Estimates for ideal, clean interfaces

CuPd(110) bonded to corundum-type In₂O₃(0001); ML-r²SCAN+rVV10 (remark: this method failed a lab check: a work of adhesion's change between two substrates); separation work: 1.58 J/m²
fcc Cu(100) grown on L12 ThRh₃(100); ML-r²SCAN+rVV10; ideal work of separation (W_sep): 4 J/m²
P4/mmm CuAu(110) on Fm-3m Ca(111); ML-r²SCAN+rVV10; ideal work of separation (W_sep): 2.62 J/m²
Fd-3m Bi2Ir2O7(111) on P63mc ZnS(0001)A; ML-r²SCAN+rVV10 (remark: this method failed a lab check: work of separation); ideal work of separation (W_sep): 1.41 J/m²
P4/mmm FePt(001) on Pa-3 CuS2(100); ML-r²SCAN+rVV10; ideal work of separation (W_sep): 2.89 J/m²
tetragonal CoSn₂(101) grown on orthorhombic YAlO₃(100); ML-r²SCAN+rVV10 (remark: this method failed a lab check: work of separation); ideal work of separation (W_sep): 0.77 J/m²
Ba(110) bonded to MoB₂(101̄4); ML-r²SCAN+rVV10 (remark: this method has passed no lab check, and failed one on pairs that react); separation work: 2.11 J/m²
cubic LaNi₂(100) grown on cubic Yb(100); ML-r²SCAN+rVV10; ideal work of separation (W_sep): 2.18 J/m²
Fm-3m PtSn2(110) on P21/c Pt5Se4(001); ML-r²SCAN+rVV10; ideal work of separation (W_sep): 1.31 J/m²
monoclinic Pd₇Se₂(100) grown on orthorhombic Cu₂GeTe₃(121); ML-r²SCAN+rVV10; ideal work of separation (W_sep): 1.74 J/m²
hexagonal TiB₂(101̄2) grown on tetragonal Pt₂Si(101); ML-r²SCAN+rVV10; ideal work of separation (W_sep): 3.5 J/m²
face-centered cubic Pb(110) grown on tetragonal RuIn₃(101); ML-r²SCAN+rVV10 (remark: this method failed a lab check: work of separation); ideal work of separation (W_sep): 1.48 J/m²
P63/mcm Zr5Ge3(10-10) on Pm-3m ScAl3(110); ML-r²SCAN+rVV10; ideal work of separation (W_sep): 3.1 J/m²
tetragonal Hf₃Ge₂(100) grown on tetragonal RuIn₃(001); ML-r²SCAN+rVV10 (remark: this method failed a lab check: work of separation); ideal work of separation (W_sep): 2.81 J/m²
Cd(0001) bonded to MoB(112); ML-r²SCAN+rVV10 (remark: this method has passed no lab check, and failed one on pairs that react); separation work: 1.86 J/m²
hexagonal GaN(101̄0) grown on hexagonal K₃Bi(0001); ML-r²SCAN+rVV10; ideal work of separation (W_sep): 1.17 J/m²